Estimates for ideal, clean interfaces

YSi2(11-20) [P6/mmm] covered by Ta2AlC(0001) [P6_3/mmc]
functional: ML-estimated r2SCAN+rVV10
work of separation (WoS): 3.5 J m-2